Estimates, from a fitted model

# ML-estimated band gap [electron volts]; ML-estimated volume per atom V₀ [Å³]; ML-estimated temperature of fusion [K]; ML-estimated compression modulus [gigapascals]
InBiAs2O8 is 3.35 13.1 1300 90
tetragonal Co₀.₁Mn₂.₉O₄ [I4₁/amd] is 2.14 10.9 1727 160
Nd3Al0.99Ga0.01FeS7 is 1.48 21 1643 66
orthorhombic C₀.₉₂Si₀.₀₈O₂ [Pbcn] is 8.36 14.1 338 12
CsPd₀.₀₅Pb₀.₉₅CO₃F is 3.49 18.2 913 33
Li₂.₃₁Sb₀.₆₉Se₀.₅ is 1.33 19.0 1255 30
GeSeTe is 1.06 29 792 21
BH₇C₅SNO₂ is 3.73 10.4 458 12